Crystal, Space group, Case, Method, Remark, Result
PrZrCdWN5, P-1, -, "ML-HSE06 with spin-orbit coupling where it matters, averaged at 300 K, over all directions", -, average effective mass of holes with the HSE06 hybrid functional 1.21 m0
Bi2O2(TeO3), C2, "(111) surface plane, from the bulk band edges", ML-r²SCAN, -, ionization energy 5.52 eV
RbNbCl6, C2/c, -, ML-r2SCAN+rVV10, -, formation energy -1.84 eV/atom
ZrSiS contact to Bi2Te3 monolayer, -, -, ML-r2SCAN+rVV10, -, unrelaxed W_sep 0.31 J/m2
Sr2Zn15Al2, R-3m, -, "ML-r2SCAN, quasi-harmonic to first order", -, α_V/3 at room temperature (r2SCAN) 20.4 ×10⁻⁶ K⁻¹
ErV3O9, C2/c, -, ML-r2SCAN and HSE06, -, static ε_r 8.2
Na3CrO4, P21, -, ML-r2SCAN+U, without LO-TO splitting, highest Γ-point phonon frequency 852 cm^-1
R-3 YI3(0001) on P3121 Te(10-10), -, -, ML-r2SCAN+rVV10 with HSE06 band edges, -, VBO (YI3 − Te) -2.14 eV